{"formula": "RbMnP", "sg": "P4/nmm, tetragonal", "case": "at 300 K", "xc": "ML-r²SCAN", "isotopically pure lattice thermal conductivity [W/(m K)]": 5.0}
{"formula": "Ba2AgCd2V3O12", "sg": "P1", "case": "temperature: 300", "xc": "ML-r²SCAN", "mean lattice thermal conductivity with one isotope of each element at 300 K by the Boltzmann equation in r2SCAN [W/(m K)]": 0.83}
{"formula": "Cs₂MnTe₂", "sg": "Ibam, orthorhombic", "case": "at 300 K", "xc": "ML-r²SCAN+rVV10", "isotopically pure lattice thermal conductivity [W/(m K)]": 0.74}
{"formula": "CaZnZr2N4", "sg": "Cmcm", "case": "at 300 K", "xc": "ML-r²SCAN", "isotopically pure lattice thermal conductivity [W/(m K)]": 4.2}